Estimates, from a fitted model

"C2/m C$_{3}$Rh$_{2}$Tm$_{2}$","ML-estimated Debye characteristic temperature","360 K"
For comparison, Ca$_{0.8}$Sn$_{0.2}$S has an ML-estimated Debye temperature θ_D of 370 K.
EuCaAl$_{4}$ has an ML-estimated Debye temperature θ_D of 370 kelvin.
Lab notebook, p. 12: ZnNiGe, ML-estimated Debye temperature = 354 kelvin
CsNi$_{2}$Te$_{2}$ (I4/mmm)'s ML-estimated Debye temperature is 110 K.
Datasheet — LaGe12Os4
ML-estimated Debye θ ........ 435 kelvins
# ML-estimated Debye temperature θ_D of Dy(CoAl$_{2}$)$_{4}$: 439 kelvin
Y$_{7}$Al$_{8}$Fe$_{3}$? ML-estimated θ_D is 315 K.